Estimated by a model fitted to DFT

| Crystal | Method | Remark | Work of separation (WoS) [J m⁻²] |
|---|---|---|---|
| Nb(111)/PtTe2(0001) interface | estimated r2SCAN+rVV10 | - | 2.4 |
| Pt(111)/Mo3Ga(100) interface | estimated r2SCAN+rVV10 | - | 5 |
| Te3SeO8(001)/RbNdO2(0001) interface | estimated r2SCAN+rVV10 | - | 0.5 |
| P21/c Pd7Se2(10-1) on Im-3m K(100) | estimated r2SCAN+rVV10 | - | 1.4 |
| Zr(0001)/Ta5B6(010) interface | estimated r2SCAN+rVV10 | - | 5.3 |
| LaSeF(0001)/GeAsSe(001) interface | estimated r2SCAN+rVV10 | - | 0.3 |
| AlSb(100)/NaBr(100) interface | estimated r2SCAN+rVV10 | - | 0.3 |
| VN(100)/BaAgSb(0001) interface | estimated r2SCAN+rVV10 | this method failed a lab check: work of separation | 0.5 |
| Fm-3m NiSi2(111) on P6/mmm YCo5(10-10) | estimated r2SCAN+rVV10 | - | 3.9 |
| I4/mmm VNi3(112) on I4/mcm Hf2Si(101) | estimated r2SCAN+rVV10 | - | 4.3 |
| Th(100)/BaCu2O2(001) interface | estimated r2SCAN+rVV10 | this method failed a lab check: work of separation | 2.3 |
| YIr2(100)/MoO3(100) interface | estimated r2SCAN+rVV10 | this method failed a lab check: work of separation | 2.9 |
| P42/mnm RuO2(100) on Fm-3m Yb(111) | estimated r2SCAN+rVV10 | - | 4.1 |
| Nb2Se(001)/CdCl2(0001) interface | estimated r2SCAN+rVV10 | this method failed a lab check: work of separation | 0.4 |
| Zr5Te4(100)/Ni2Si(001) interface | estimated r2SCAN+rVV10 | - | 1.9 |
| Cu(100)/TaIr3(100) interface | estimated r2SCAN+rVV10 | - | 4.3 |
| ZrSi2(010)/HfH2(112) interface | estimated r2SCAN+rVV10 | - | 2.9 |
| TbHg(110)/Ag(111) interface | estimated r2SCAN+rVV10 | - | 2.1 |
| TiAl(110)/RuAs2(010) interface | estimated r2SCAN+rVV10 | this method failed a lab check: work of separation | 2.6 |
| monoclinic Ga2O3(100)/Tb2O2Te(103) interface | estimated r2SCAN+rVV10 | - | 1 |
| Im-3m Nb(110) on P-3m1 Co2AlSi2(01-11) | estimated r2SCAN+rVV10 | - | 3.8 |
| hexagonal Co(0001)/CaMg2As2(10-11) interface | estimated r2SCAN+rVV10 | this method failed a lab check: work of separation | 1.3 |
| P63/mmc BN(0001) on R-3 MnTiO3(0001) | estimated r2SCAN+rVV10 | - | 0.5 |
| BaPdS2(010)/InGaN2(110) [wurtzite (10-10)] interface | estimated r2SCAN+rVV10 | - | 1.6 |